Estimated by a model fitted to DFT

When Zr migration by the vacancy mechanism in SiC [F-43m] (3C, on Si's site, paired with a vacancy of Si, charge -1) is calculated with ML-estimated r2SCAN meta-GGA, the migration barrier is 4.18 eV.
We ran ML-estimated r2SCAN meta-GGA on interstitial Pt (Pt_i) diffusion in rutile TiO2 (+4 charge state) and found that its migration barrier is 1.74 eV.
When Va_Zr-mediated In_Zr diffusion in tetragonal ZrO2 (-5 charge state) is calculated with surrogate r2SCAN meta-GGA, the migration barrier is 2.68 eV.
When Va_Zn-mediated Cu_Zn diffusion in wurtzite ZnO (-3 charge state) is calculated with ML-predicted HSE06 hybrid DFT, the migration barrier is 1.42 eV.